Approximate values from a learned model for materials that may not exist (not calculations).

monoclinic Nb5V3 (space group P21/c)
functional: ML-r²SCAN
mean imaginary part of the interband dielectric function from 800 to 2500 nm: 59.0

trigonal SrCu2NiIn2 (space group P-3m1)
functional: ML-r²SCAN
interband ε2 at 0.75 eV: 28.9

SrY2ThTe6 (space group R3)
functional: ML-HSE06
predicted Eg (direct): 2.43 eV

monoclinic YScMn4SiHg (space group Pm)
functional: ML-r²SCAN
density of states at the Fermi level: 0.593 per eV per atom

Pm-3m NiAl(110) on top of Cc Ga2Se3(010)
functional: ML-r²SCAN+rVV10
dipole potential step across the interface: 0.35 eV

orthorhombic Pt2AgB (space group Cmcm)
functional: ML-r²SCAN
imaginary part of the relative permittivity at 633 nm: 20.4

orthorhombic AuScS2 (space group Cmme)
functional: ML-r²SCAN+rVV10
mass density: 6.25 g/cm^3

CuP4 (space group P41212)
functional: ML-r²SCAN shifted to the HSE06 gap
α_dir(589 nm): 10.5 per μm